formula	functional	remark	electron barrier [eV]
BAs (110)/ErGa3 interface	ML-r2SCAN with HSE06 band edges	this method failed a lab check; 4f levels left out	1.57
AlN (000-1)/Mo3Ga interface	ML-r2SCAN with HSE06 band edges	this method failed a lab check	2.62
GaN (000-1)/Ta3B4 interface	ML-r2SCAN with HSE06 band edges	this method failed a lab check	0.55
NiSi2 on AlGaN2(000-1)	ML-r2SCAN with HSE06 band edges	this method failed a lab check	0.86
F-terminated diamond (111)/TiAl2 interface	ML-r2SCAN with HSE06 band edges	this method failed a lab check	0.67
ScNiGa2 on Si(110), with segregated Ag	ML-r2SCAN with HSE06 band edges	this method failed a lab check	0.37
Rh2Ge on AlGaN2(10-10)	ML-r2SCAN with HSE06 band edges	this method failed a lab check	2.13
In2AsP (110)/NbB interface	ML-r2SCAN with HSE06 band edges	this method failed a lab check	-0.06
4H-SiC (0001)/VNi2Ga interface	ML-r2SCAN with HSE06 band edges	this method failed a lab check	1.01
InGaAs2 (001)/ZrN interface	ML-r2SCAN with HSE06 band edges	this method failed a lab check	-0.04
AlGaN2 (0001)/ZrIr2 interface	ML-r2SCAN with HSE06 band edges	this method failed a lab check	1.60
WP2 on diamond(110)	ML-r2SCAN with HSE06 band edges	this method failed a lab check	4.17